Approximate values from a learned model (not calculations):

We ran ML-DFT-HSE06 on the CeFr2Cl6 (10-10) surface in P-3m1, No. 164 (from the bulk band edges) and found that its ionization potential (IP) is 7.45 eV. When CdS0.4375Se0.5625/In0.8125Ga0.1875As0.875Sb0.125 on GaSb(001) is calculated with ML-HSE06 + SOC (remark: this method failed a lab check), the valence band offset (CdS0.4375Se0.5625 relative to In0.8125Ga0.1875As0.875Sb0.125) is -1.07 eV. When Co2CaSrBa2F12 in P-1, No. 2 is calculated with ML-DFT-r2SCAN, the average electron effective mass is 35 m0. When Cd2Sr4K8TeAs6 in P21212, No. 18 is calculated with ML-HSE06+D3, the estimated band-gap energy is 1.30 eV. We ran ML-r²SCAN+rVV10 with HSE06 band edges on Sb2Te2Se(0001) [R-3m]/Sc2O3(100) [Ia-3] and found that its valence band offset (Sb2Te2Se relative to Sc2O3) is 2.78 eV. When the Nb5PtC4 (1 0 0) surface in C2/m, No. 12 is calculated with ML-DFT-r2SCAN, the surface energy per unit area is 1.95 J m⁻². We ran ML-r²SCAN+rVV10 on the GaMg4 (3 1 0) surface in P42/n, No. 86 and found that its surface energy per unit area is 0.81 J m⁻². We ran ML-r²SCAN with HSE06 band edges on the H_i defect in shandite-type SnInCo3S2 (remark: further charges may be stable) and found that its (+/0) defect level above the top of the valence band is 0.60 eV. We ran ML-DFT-r2SCAN on GeTaS3 in P21/m, No. 11 and found that its plasma frequency ωp is 2.35 eV. When amorphous P0.57La0.43O2.07 is calculated with ML-r²SCAN+rVV10 (remark: a learned potential made the glass), the mass density is 4.37 g/cc. We ran ML-DFT-r2SCAN on a single Ga ↔ Mg site swap in GaMgLa6 in I4/mmm, No. 139 (charge: 0) and found that its ΔE for site exchange of a nearby atom pair is -0.04 eV. We ran ML-DFT-r2SCAN on the Zn7Y4Ti3Si (01-18) surface in R-3m, No. 166 and found that its surface energy per unit area is 1.48 J m⁻².